Surrogate-model predictions

formula; space group; system; functional; remark; result
monoclinic hafnium oxide; -; native O interstitial next to interstitial Cu; ML-HSE06; -; binding energy ((Cu(i)–O(i))⁰ formed from Cu(i)²⁺ + O(i)²⁻, positive if bound) 1.48 eV
h-BN; P63/mmc; F on N's site next to Y on B's site; ML-estimated HSE06; -; binding energy (Fermi energy at the valence band edge, positive if bound) 1.66 eV
bixbyite indium oxide; -; Hf dopant on an In site next to a Ca dopant on an In site; ML-predicted HSE06; -; binding energy ((Ca(In)–Hf(In))⁰ formed from Ca(In)⁻ + Hf(In)⁺, positive if bound) 0.54 eV
low quartz (silica); -; Ga dopant on a Si site next to an As dopant on an O site; estimated HSE06; shallow levels aren't counted; acceptor level (0/−) above Ev 4.19 eV
4H-silicon carbide; P63mc, #186; Sc dopant on a C site next to a B dopant on a Si site; ML-estimated HSE06; shallow levels aren't counted; acceptor level (0/−) above Ev 1.78 eV
alpha-alumina; -; O vacancy next to a Sn dopant on an Al site; estimated HSE06; shallow levels aren't counted; donor level (+/0) above Ev 5.61 eV
beta-gallium oxide; C2/m, #12; Sc dopant on a Ga site next to a B dopant on a Ga site; ML-estimated HSE06; shallow levels aren't counted; donor level (+/0) above Ev 0.65 eV
wurtzite gallium nitride; P63mc, #186; Na dopant on a Ga site next to a Ge dopant on a Ga site; ML-predicted HSE06; shallow levels aren't counted; acceptor level (0/−) above Ev 0.76 eV